Machine-learning estimates, not calculations

Task: estimate the ML-estimated HSE result for a vacancy of Hf next to interstitial K in HfO2 (Pca21) (remark: shallow levels aren't counted).
Answer: transition level below conduction band (+1/-1) 4.62 eV